Surrogate-model predictions

SiC (P63mc), vanadium migration by the vacancy mechanism, 4H, on Si's site, paired with a vacancy of Si, charge -1 / ML-estimated HSE06 / migration barrier: 4.79 eV